# Learned estimates of DFT results for possibly hypothetical materials

[ML-r²SCAN+rVV10 with HSE06 band edges] MgGa2Se2S2 (space group R-3m), interstitial C, in the growth that favours it most (remark: further charges may be stable): formation energy ΔEf with the Fermi level at the center of the bandgap = 3.78 eV
[ML-r²SCAN with HSE06 band edges] MoY2O5 (space group No. 84), Y monovacancy, under the most favorable growth conditions for the defect (remark: further charges may be stable): formation energy ΔEf with the Fermi level at the center of the bandgap = 2.77 eV
[an ML model of the study of a defect (r²SCAN, against HSE06's band edges, with one trapped carrier's self-interaction removed)] USe2Br2 (space group No. 2), Ta at the U position (remark: further charges may be stable): defect formation energy at mid-gap under the most favorable growth conditions = 1.41 eV
[an ML model of the study of a defect (r²SCAN, against HSE06's band edges)] ordered Ga0.125Al0.875N (space group No. 8), Ge at the Al position (remark: further charges may be stable): defect formation energy at mid-gap under the most favorable growth conditions = 0.66 eV
[an ML model of the study of a defect (r²SCAN, against HSE06's band edges, with one trapped carrier's self-interaction removed)] TiGa4O8 (space group No. 12), Cl interstitial defect (remark: further charges may be stable): defect formation energy at mid-gap under the most favorable growth conditions = 3.19 eV
[ML-r²SCAN with HSE06 band edges] CuZn3AlS5 (space group P1), Al on Zn's site, in the growth that favours it most (remark: further charges may be stable): formation energy ΔEf with the Fermi level at the center of the bandgap = 0.36 eV
[an ML model of the study of a defect (r²SCAN, against HSE06's band edges, with one trapped carrier's self-interaction removed)] ordered Ba0.875Sr0.125TiO3 (space group No. 107), Y at the Ti position (remark: further charges may be stable): defect formation energy at mid-gap under the most favorable growth conditions = 0.46 eV
[ML-r²SCAN+rVV10 with HSE06 band edges] MgCd3Te4 (space group I-42m), Li on Mg's site, in the growth that favours it most (remark: further charges may be stable): formation energy ΔEf with the Fermi level at the center of the bandgap = 0.19 eV
[ML-r²SCAN with HSE06 band edges] MgSrSbF (space group No. 129), H interstitial defect, under the most favorable growth conditions for the defect (remark: further charges may be stable): formation energy ΔEf with the Fermi level at the center of the bandgap = 1.63 eV
[ML-r²SCAN with HSE06 band edges] Sb4Ge3O12 (space group I-43d), Sb on Ge's site, in the growth that favours it most (remark: further charges may be stable): formation energy ΔEf with the Fermi level at the center of the bandgap = 1.15 eV
[an ML model of the study of a defect (r²SCAN+rVV10, against HSE06's band edges)] Bi2Te2Se (space group No. 166), Fe interstitial defect (remark: further charges may be stable): defect formation energy at mid-gap under the most favorable growth conditions = 1.10 eV
[an ML model of the study of a defect (r²SCAN, against HSE06's band edges)] Ba3P2O8 (space group No. 166), F at the O position (remark: further charges may be stable): defect formation energy at mid-gap under the most favorable growth conditions = 1.18 eV
[ML-r²SCAN+rVV10 with HSE06 band edges] AgSbS2 (space group P21/c), Sb vacancy, in the growth that favours it most (remark: further charges may be stable): formation energy ΔEf with the Fermi level at the center of the bandgap = 1.02 eV
[ML-r²SCAN with HSE06 band edges] Ag5LaSr2S6 (space group No. 12), Sr antisite on the La site, under the most favorable growth conditions for the defect (remark: further charges may be stable): formation energy ΔEf with the Fermi level at the center of the bandgap = -0.19 eV
[ML-r²SCAN with HSE06 band edges] MoO3 (space group No. 13), Mo self-interstitial, under the most favorable growth conditions for the defect (remark: further charges may be stable): formation energy ΔEf with the Fermi level at the center of the bandgap = -1.44 eV
[ML-r²SCAN with HSE06 band edges] SnAu3P7 (space group No. 11), As at the P position, under the most favorable growth conditions for the defect (remark: further charges may be stable): formation energy ΔEf with the Fermi level at the center of the bandgap = 0.08 eV